Calculated results with some random noise added

α-Al2O3, defect pair of O-site C and Al-site C
functional: approximate HSE
remark: the host may rearrange around C_Al–C_O(+7); C_Al–C_O(+7) may not be converged; C_Al–C_O(+5) may not be converged; the host may rearrange around C_Al–C_O(+5); a level of C_Al–C_O may be missing
trap level E_t − E_v (7+/5+): -0.22 eV